Estimated by a model fitted to DFT

Formula  System  Method  Migration barrier [eV]
4H-carborundum  Ta_i migration, charge state +1  ML-r²SCAN  2.34
monoclinic zirconium(IV) oxide  interstitial vanadium diffusion, charge state +3  ML-estimated r²SCAN  2.35